Compound, Symmetry, Method, Remark, Result
MgGa₄O₇, C2/c, ML-r2SCAN, without LO-TO splitting, highest-frequency Γ mode without LO–TO splitting 818 cm^-1
Sr₈SiBi₂Te₃, C2, ML-r2SCAN+rVV10 and PBEsol, -, electronic dielectric constant 9.0
KDy(CO₃)₂, C2/c, ML-r2SCAN, -, low-frequency dielectric constant 7.5
"crystalline Mo₃Be on an amorphous ZrO₂ substrate, with 2 O/nm² at the interface", -, ML-r2SCAN, a learned potential made the glass; this method failed a lab check, effective work function 4.04 eV
monolayer GaTe on Ag(111), -, ML-r2SCAN+rVV10, -, rigid work of separation 0.62 J m-2
CuAgAsO₄, Cmcm, ML-r2SCAN, -, modulus of rigidity 29.7 GPa
amorphous Lu0.8Ta0.2O1.7 on SiGe3, -, ML-r2SCAN with hybrid band edges, a learned potential made the glass; this method failed a lab check, electron tunneling barrier 2.43 eV
Cl-doped Al at 500 K, -, ML-r2SCAN, -, segregation free energy at grain boundaries (ΔF_seg) -1.42 eV